These calculated values have been blurred a little, so none is exact

wurtzite GaN, pair made of nitrogen-site sulfur and nitrogen-site sulfur (SN–SN) by approximate HSE06 hybrid DFT → association energy (Fermi level at the conduction band minimum, > 0 is attractive) -0.7 eV
4H-SiC, pair made of carbon-site boron and carbon-site oxygen (BC–OC) by approximate HSE06 hybrid DFT → association energy (B_C[−] + O_C[+] -> (B_C-O_C)[0], > 0 is attractive) 0.73 eV
alpha-quartz GeO2, pair made of oxygen-site fluorine and oxygen-site fluorine (FO–FO) by approximate HSE06 hybrid DFT → association energy (F_O[−] + F_O[+] -> (F_O-F_O)[0], > 0 is attractive) 1.93 eV
ordered Hf0.5Zr0.5O2 [Pc, monoclinic], pair made of hafnium-site magnesium and hafnium-site magnesium (MgHf–MgHf), an ordered alloy by approximate HSE06 hybrid DFT (remark: Mg_Hf–Mg_Hf(-4) can rearrange into a lower defect; Mg_Hf–Mg_Hf(-4) may not be converged) → association energy (Mg_Hf[2−] + Mg_Hf[2−] -> (Mg_Hf-Mg_Hf)[4−], > 0 is attractive) -0.5 eV
rock-salt MgO, oxygen-site nitrogen (NO) by approximate HSE06 hybrid DFT (remark: N_O(+4) may not be converged) → ε(4+/3+) − Ev 0.3 eV
InGaZnO4 [P2/m], Mg on Zn's site next to interstitial H, an ordered alloy by approximate HSE06 hybrid DFT → association energy (Mg_Zn[0] + H_i[+] -> (Mg_Zn-H_i)[+], > 0 is attractive) -0.16 eV
monoclinic HfO2 [P21/c], La on Hf's site next to interstitial H by approximate HSE06 hybrid DFT (remark: the host may rearrange around La_Hf–H_i(+2); the host may rearrange around La_Hf(+1)) → association energy (La_Hf[+] + H_i[+] -> (La_Hf-H_i)[2+], > 0 is attractive) -0.18 eV
B4 ZnO, pair made of oxygen-site chlorine and oxygen-site fluorine (ClO–FO) by approximate HSE06 hybrid DFT → association energy (Fermi level in the middle of the gap, > 0 is attractive) -0.44 eV
diamond cubic Si [Fd-3m], Al on Si's site next to interstitial Fe by approximate HSE06 hybrid DFT → ε(+/0) − Ev 0.2 eV
C [Fd-3m, cubic], pair made of a substitutional aluminum atom and a carbon vacancy (AlC–VC) by approximate HSE06 hybrid DFT → association energy (Al_C[−] + V_C[0] -> (Al_C-V_C)[−], > 0 is attractive) 7 eV
alpha-Al2O3 [R-3c, rhombohedral], pair made of aluminum-site carbon and the oxygen self-interstitial (C_Al–O_i) by approximate HSE06 hybrid DFT → ε(+/−) − Ev 2.61 eV
zirconium oxide (ZrO2) [P21/c, monoclinic], gold interstitial migration, monoclinic, q=+3 by approximate r2SCAN meta-GGA → E_mig within the (1 0 0) plane 3.4 eV
AlAs [F-43m], O migration by the interstitial mechanism, zinc-blende, charge 0 by approximate r2SCAN meta-GGA (remark: The program warned of excitonic_instability at the lowest form or on the highest hop, so an electronic state may not be the lowest) → Em (3D) 1.8 eV
aluminum nitride (AlN) [P63mc, hexagonal], hydrogen interstitial migration, wurtzite, q=+1 by approximate r2SCAN meta-GGA → E_mig within the (0 0 1) plane 0.98 eV
quartz (SiO2) [P3221, trigonal], pair made of silicon-site arsenic and silicon-site phosphorus (AsSi–PSi) by approximate HSE06 hybrid DFT (remark: the host may rearrange around As_Si–P_Si(-2)) → association energy (As_Si[−] + P_Si[−] -> (As_Si-P_Si)[2−], > 0 is attractive) 0.46 eV
cubic BAs [F-43m], Si on As's site next to a vacancy of As by approximate HSE06 hybrid DFT (remark: Si_As–v_As(0) can rearrange into a lower defect; v_As(+1) can rearrange into a lower defect) → association energy (Si_As[−] + V_As[+] -> (Si_As-V_As)[0], > 0 is attractive) 0.79 eV
ZrSiO4 [I41/amd, tetragonal], phosphorus interstitial migration, zircon-type, q=+5 by approximate HSE06 hybrid DFT (remark: r2SCAN's barrier changed by -0.30 eV from the smaller supercell to the larger, so it may not be converged in the cell's size; In r2SCAN a form with the displaced host atom further from the guest, or the host further rearranged, lies up to 0.6 eV below the lowest compact form) → energy barrier for migration along [0 0 1] 0.93 eV
zinc telluride (ZnTe) [F-43m, cubic], V_Te-mediated P_Te diffusion, zinc-blende, q=+1 by approximate r2SCAN meta-GGA → Em (3D) 2.88 eV
TiSi2 [Fddd], P migration by the vacancy mechanism, C54, on Si's site, paired with a vacancy of Si by approximate r2SCAN meta-GGA → energy barrier for migration along [1 0 0] 0.94 eV
BN [F-43m, cubic], V_B-mediated Zr_B diffusion, zinc-blende, q=-2 by approximate r2SCAN meta-GGA → Em (3D) 5.08 eV
monoclinic Ga2O3, pair made of oxygen-site nitrogen and interstitial hydrogen (N_O–H_i) by approximate HSE06 hybrid DFT → ε(3+/2+) − Ev 0.81 eV
TiN [Fm-3m], Au migration by the vacancy mechanism, rock-salt, on Ti's site, paired with a vacancy of Ti by approximate r2SCAN meta-GGA → Em (3D) 4.39 eV
tungstenite (WS2) [P63/mmc, hexagonal], pair made of sulfur-site nitrogen and tungsten-site tantalum (NS–TaW) by approximate HSE06 hybrid DFT → association energy (N_S[−] + Ta_W[−] -> (N_S-Ta_W)[2−], > 0 is attractive) -0.11 eV
zircon-type HfSiO4, pair made of hafnium-site lanthanum and silicon-site phosphorus (LaHf–PSi) by approximate HSE06 hybrid DFT → association energy (La_Hf[0] + P_Si[+] -> (La_Hf-P_Si)[+], > 0 is attractive) -0.34 eV
GaAs [F-43m], Ni migration by the interstitial mechanism, zinc-blende, charge 0 by approximate HSE06 hybrid DFT → Em (3D) 0.53 eV
strontium titanium oxide (SrTiO3) [I4/mcm, tetragonal], hydrogen interstitial migration, tetragonal, q=+1 by approximate r2SCAN meta-GGA → Em (3D) 0.56 eV
2H-MoS2 [P63/mmc, hexagonal], pair made of molybdenum-site rhenium and a sulfur-site vacancy (ReMo–VS) by approximate HSE06 hybrid DFT → ε(0/−) − Ev 0.78 eV
fluorite CaF2, pair made of fluorine-site oxygen and a fluorine-site vacancy (OF–VF) by approximate HSE06 hybrid DFT → ε(−/2−) − Ev 9.39 eV
tin oxide (SnO2) [P42/mnm, tetragonal], titanium interstitial migration, rutile, q=+3, unpaired electrons: 1 by approximate r2SCAN meta-GGA (remark: At the lowest form or the saddle a carrier is only weakly bound, and spreads over much of the supercell) → energy barrier for migration along [0 0 1] 0.41 eV
ZnS [F-43m], Ge migration by the interstitial mechanism, zinc-blende, charge +2 by approximate r2SCAN meta-GGA (remark: The lowest form's or the saddle's largest moves, in the smaller cell and then in HSE06, add up to over 0.8 Å, so HSE06's value is less sure) → Em (3D) 0.22 eV